{"formula": "MgHfCrO5", "sg": "C2/c", "case": "(100) surface, from the bulk band edges", "xc": "ML-hybrid DFT (HSE06)", "E_vac − E_VBM [eV]": 6.9}
{"formula": "Ca8PtGe15O40", "sg": "P2", "case": "(11-1) surface", "xc": "ML-DFT (r2SCAN)", "surface energy [J m⁻²]": 1.1}
{"formula": "amorphous P0.86K0.09Ca0.05O2.245", "xc": "ML-r2SCAN+rVV10", "remark": "a learned potential made the glass", "modulus of elasticity [GPa]": 44}
{"formula": "orthorhombic ordered BaTe0.5Se2.5", "sg": "Pmmn", "xc": "ML-DFT (r2SCAN)", "predicted E_gap [eV]": 0.6}